# Values estimated by a neural network for real and hypothetical materials (not calculations)

| Formula | Space group | Case | Method | Remark | Result |
|---|---|---|---|---|---|
| melt-quenched amorphous indium-tungsten-selenium (26 at.% In, 6 at.% W and 68 at.% Se) | - | - | ML-r2SCAN with HSE06's shift | a learned potential made the glass; this method failed a lab check | predicted E<sub>Tauc</sub> 1.33 eV |
| rock salt-structured KBr(001) with a Pt(001) overlayer | - | - | ML-r2SCAN+rVV10 with HSE06 band edges | - | Schottky barrier height for electrons 2.69 eV |
| NdZr<sub>2</sub>In<sub>2</sub>Cu<sub>2</sub>Pt<sub>2</sub> | #44 | - | ML-r2SCAN | - | K<sub>0</sub> 124 GPa |
| LaInO<sub>3</sub> (lanthanum indate) | #62 | H in an interstitial position, at the chemical potential limit most favorable to the defect | ML-r2SCAN with HSE06 band edges | further charges may be stable | defect formation energy at mid-gap 0.66 eV |
| amorphous Ge34Sb22Se44 | - | - | ML-r2SCAN+rVV10 | a learned potential made the glass | Young's modulus 28.6 GPa |
| Cs4Te3SeS2 | Cm | - | ML-r2SCAN+rVV10 | - | ΔH<sub>f</sub> -0.98 eV per atom |
| amorphous Si54Ta26Sr14Al6 oxide | - | - | ML-r2SCAN | a learned potential made the glass | form. energy -3.02 eV per atom |
| melt-quenched amorphous Si-Y-Al-O (cation ratio Si:Y:Al = 56:28:16) | - | - | ML-r2SCAN | a learned potential made the glass | static relative permittivity 8.0 |